{"formula": "C10Na8O6Zn", "sg": "C2/c", "xc": "ML-r2SCAN+rVV10 shifted to the HSE06 gap", "static refractive index n(0)": 1.74}
{"formula": "La2YCdO", "sg": "P63/m", "xc": "ML-r2SCAN+rVV10", "interband imaginary permittivity ε″ at 1.5 eV": 23.1}
{"formula": "LiTeOF₃", "sg": "P2₁", "xc": "ML-r2SCAN+SOC", "spin splitting ΔCB [meV]": 32.7}
{"formula": "Au2SnLa", "sg": "Pm", "xc": "ML-r²SCAN", "interband imaginary permittivity ε″ at 1.5 eV": 25.4}
{"formula": "GaPdCa", "sg": "P-6m2", "xc": "ML-r²SCAN", "lowest principal unscreened plasma frequency [eV]": 5.22}
{"formula": "SiFe₄Zn₃", "sg": "R-3m", "xc": "ML-r²SCAN", "average interband ε₂ between 800 and 2500 nm": 33.5}
{"formula": "CsSc4Ti2AuO12", "sg": "P21/c", "xc": "ML-r²SCAN", "vibrational free energy at 200 K [meV atom⁻¹]": 55.6}
{"formula": "TiWSiO₁₂P₂", "sg": "P-1", "xc": "ML-HSE", "refractive index": 1.75}